Learned estimates of DFT results for possibly hypothetical materials (not simulated directly)

interface between Mo (110) and N-terminated Ta<sub>2</sub>N (0001) | ML-r2SCAN+rVV10 (remark: this method failed a lab check) | interfacial cleavage energy: 4.15 J/m²
interface between Ag (001) and ScN (001) | ML-r2SCAN+rVV10 (remark: this method failed a lab check) | interfacial cleavage energy: 1.06 J/m²
interface between Na (110) and TiAl-terminated Ti<sub>3</sub>AlC (111) | ML-r2SCAN+rVV10 (remark: this method failed a lab check) | interfacial cleavage energy: 1.35 J/m²
AgMg(110) on BeO(11−20) (wurtzite structure) | ML-r2SCAN+rVV10 (remark: this method failed a lab check) | interfacial cleavage energy: 0.57 J/m²
interface between Cu<sub>3</sub>Au (111) and ZnTiO<sub>3</sub> (0001) | ML-r2SCAN+rVV10 (remark: this method failed a lab check) | interfacial cleavage energy: 1.08 J/m²
Nb(110) on Mo2N(001) (anti-anatase structure) | ML-r2SCAN+rVV10 (remark: this method failed a lab check) | interfacial cleavage energy: 4.25 J/m²
interface between Ag (111) and Ta<sub>2</sub>Si (112) | ML-r2SCAN+rVV10 (remark: this method failed a lab check) | interfacial cleavage energy: 2.58 J/m²
interface between Rh (001) and Y-terminated YB<sub>2</sub> (11−21) | ML-r2SCAN+rVV10 (remark: this method failed a lab check) | interfacial cleavage energy: 4.10 J/m²